Estimated by a model fitted to DFT

rhombohedral LaAlO3, C_Al-Ta_La complex | ML-HSE06 (remark: shallow levels aren't counted) | -1/-2 charge-state transition energy above the VBM: 5.03 eV